| formula | symmetry | case | functional | remark | result |
|---|---|---|---|---|---|
| Ba0.5Ca0.5Zr0.75Hf0.25O3/SrSnO3 on LaAlO3(001) | - | - | an ML model of a dielectric-dependent hybrid+SOC | this method failed a lab check | E_v(Ba0.5Ca0.5Zr0.75Hf0.25O3) - E_v(SrSnO3) 0.42 eV |
| Mn2N | Pbcn | - | ML-DFT (r2SCAN) | - | bulk resistivity at room temperature 69 μΩ·cm |
| La(001) deposited on Li2O(110) | - | - | ML-r²SCAN+rVV10 with HSE06 band edges | - | n-type Schottky barrier 2.25 eV |
| tetragonal barium lead hafnium oxide (BaPbHf2O6) | I4mm, no. 107 | (110) slab | ML-DFT (r2SCAN) | - | surface energy 1.14 J m⁻² |